Estimated by a model fitted to DFT

Immm K2PtS2(011) on P4mm BaTiO3(100) by ML-r²SCAN+rVV10 => work of separation 0.6 J/m²
trigonal BaMg2As2(0001) covered by trigonal ThCu2P2(10-11) by ML-r²SCAN+rVV10 => work of separation 1 J/m²